# Values estimated by a neural network for possibly hypothetical materials

ML-DFT-r2SCAN run on Zr6AlAs2 (P-62m) finished: minimum Drude plasma frequency over polarization directions = 1.6 eV
ML-DFT-r2SCAN run on Y5CuAg2 (Pbam) finished: lowest volume plasmon energy E_p = 12 eV